ML-r2SCAN meta-GGA predicts that the orthorhombic Ca2Y5Fe2(100) surface in Cmce has a vacuum work function of 2.78 eV. ML-r2SCAN meta-GGA predicts that the (111) surface of TiPd2Sn in Fm-3m has a vacuum work function of 4.77 eV. ML-r2SCAN meta-GGA gives the monoclinic Sc6AsS3(10-3) surface in P21/m a vacuum work function of 3.27 eV. ML-r2SCAN meta-GGA gives the tetragonal ZrRhSi2(112) surface in P4/nmm a vacuum work function of 4.41 eV. ML-r2SCAN meta-GGA predicts that the orthorhombic ZrCrGe(013) surface in Pnma has a vacuum work function of 4.01 eV. ML-r²SCAN+rVV10 gives the orthorhombic SrNiC(110) surface in Cmce a vacuum work function of 2.62 eV. ML-r2SCAN meta-GGA gives the (011) surface of TeSi5 in Immm a vacuum work function of 4.74 eV. ML-r2SCAN meta-GGA predicts that the orthorhombic Zr4SnO2(130) surface in Cmcm has a vacuum work function of 3.55 eV.